{"formula": "LiPaMnAg10Bi2S12", "sg": "Imma", "case": "Pa vacancy, in the growth that favours it most", "xc": "ML-r²SCAN+rVV10 with HSE06 band edges", "remark": "further charges may be stable", "midgap formation energy [eV]": 0.90}
{"formula": "In0.375Ga0.625As0.8125Sb0.1875/In0.6875Al0.3125As0.25P0.75 heterojunction grown on InP(001)", "xc": "ML-HSE06 + SOC", "remark": "this method failed a lab check", "VBM of In0.375Ga0.625As0.8125Sb0.1875 relative to In0.6875Al0.3125As0.25P0.75 [eV]": 0.63}
{"formula": "C10H12BrNO4", "sg": "P-1", "case": "neutral V_{Br} center, under bromine-rich conditions", "xc": "ML-DFT (r2SCAN)", "formation enthalpy [eV]": 2.05}
{"formula": "Rh2IrZn5", "sg": "R3", "xc": "ML-DFT (r2SCAN)", "estimated electronic band gap [eV]": 0.00}
{"formula": "Sr14Zr7Ti7Bi2O45", "sg": "Pm", "xc": "ML-DFT (r2SCAN)", "α_V/3 at 300 K [ppm/°C]": 8.3}
{"formula": "HfMg2O7", "sg": "Pa-3", "xc": "ML-r²SCAN+U", "optical dielectric constant": 3.12}
{"formula": "Sb2TeO6", "sg": "P2_12_12", "case": "(001) facet, from the bulk band edges", "xc": "ML-r²SCAN+rVV10", "ionization energy [eV]": 6.15}
{"formula": "LiFe2F8", "sg": "P21", "case": "at 300 K", "xc": "ML-r²SCAN+U", "lattice contribution to thermal conductivity in the isotopically pure limit [W/m-K]": 1.76}
{"formula": "ZnSe (100) (F-43m)/CrSi2 (10-10) (P6_222) interface", "xc": "ML-r²SCAN+rVV10", "remark": "this method failed a lab check", "ideal work of separation [J m-2]": 1.80}
{"formula": "O6F6BrN5", "sg": "P2_1", "xc": "ML-hybrid DFT (HSE06)", "estimated electronic band gap [eV]": 3.55}
{"formula": "V5Ir3B", "sg": "P3", "xc": "ML-r²SCAN, quasi-harmonic to first order", "α_V/3 at 300 K (r2SCAN) [ppm/°C]": 6.7}
{"formula": "(TeF3)(BF4)", "sg": "Pnma", "case": "(102) facet", "xc": "ML-DFT (r2SCAN)", "surface formation energy [J m-2]": 0.13}
{"formula": "glassy 83.7SiO2·9.3In2O3·7Ga2O3", "xc": "ML-r²SCAN+rVV10", "remark": "a learned potential made the glass", "density ρ [g/cm^3]": 3.12}
{"formula": "Pt3Ga on amorphous HfO2", "xc": "ML-DFT (r2SCAN)", "remark": "a learned potential made the glass", "unrelaxed W_sep [J m-2]": 1.44}
{"formula": "Zn3In2Se6", "sg": "R3", "xc": "ML-r²SCAN+rVV10", "isotopically pure average lattice thermal conductivity at 300 K (r2SCAN, BTE) [W/m-K]": 4.4}
{"formula": "CaMnOS", "sg": "Pnma", "xc": "ML-r²SCAN+U", "E_f [eV per atom]": -2.20}